According to ML-HSE06, CsRbPdTeO$_{5}$ (P3m1) has an estimated VBM–CBM gap of 3.65 eV.
At the ML-G0W0 with spin-orbit coupling level, C11H13N3O8 (Ama2) shows an estimated VBM–CBM gap of 5.54 eV.
According to ML-HSE06, CuBiSnS$_{4}$ (copper bismuth tin sulfide) (Imma) has an estimated VBM–CBM gap of 0.50 eV.
According to ML-HSE06, Ag2LaSbS4 (Imma) has an estimated VBM–CBM gap of 1.02 eV.